## cubic CaO(100) on top of orthorhombic BiInO3(110)
ML-r2SCAN+rVV10 with HSE06 band edges results
valence offset (film less substrate): -0.09 eV

## BaNiS2 (Cmcm)
ML-r2SCAN+U results
hole mass: 1.59 m_e

## Ca3CoAl2O8 (C2/m)
ML-r2SCAN+U results
bulk modulus: 149 GPa

## Ac2CdHfS6 (112) surface (P2_1/c)
ML-r2SCAN+rVV10 results
surface energy: 0.81 J/m²